# Approximate values from a learned model for possibly hypothetical materials (not simulated directly)

We ran ML-r²SCAN+rVV10 with HSE06 band edges on RuSb2(101) grown on monoclinic HfO2(10-1), coincidence cell 2 and found that its ΔE_v (RuSb2 relative to HfO2) is 3.2 eV.